Learned estimates of DFT results (not first-principles results)

[ML-r²SCAN] LaCaNTe in R3m: highest electromechanical coupling k² in the thickness-shear mode = 8.9 %
[ML-r²SCAN] CuGd3GeS7 in P6_3: highest electromechanical coupling k² in the thickness-shear mode = 20.0 %
[ML-r2SCAN+rVV10 and r2SCAN] BiTeF in P3m1: highest electromechanical coupling k² in the thickness-shear mode = 15.1 %
[ML-r2SCAN+rVV10 and r2SCAN] Zn7Ca6P18 in Fdd2: highest electromechanical coupling k² in the thickness-shear mode = 1.0 %
[ML-r2SCAN and HSE06] CrBeTb3S7 in P6_3: highest electromechanical coupling k² in the thickness-shear mode = 1.9 %
[ML-r²SCAN] AgBGeO4 in I-4: highest electromechanical coupling k² in the thickness-shear mode = 2.1 %
[ML-r²SCAN] V2Ni4O9 in P2_1: highest electromechanical coupling k² in the thickness-shear mode = 3.0 %
[ML-r2SCAN and PBEsol+U] TiAg2SiS4 in Pmn2_1: highest electromechanical coupling k² in the thickness-shear mode = 4.7 %
[ML-r2SCAN+rVV10 and PBEsol+U] CuZnMn7Mg7Te16 in P-4m2: highest electromechanical coupling k² in the thickness-shear mode = 0.3 %
[ML-r2SCAN+rVV10 and r2SCAN] SnAu2SrSeS3 in P1: highest electromechanical coupling k² in the thickness-shear mode = 9.7 %
[ML-r²SCAN] Ca2CeSi8O20 in I422: highest electromechanical coupling k² in the thickness-shear mode = 0.0 %
[ML-r²SCAN] Li4Sr3P3O12I in P-43n: highest electromechanical coupling k² in the thickness-shear mode = 1.8 %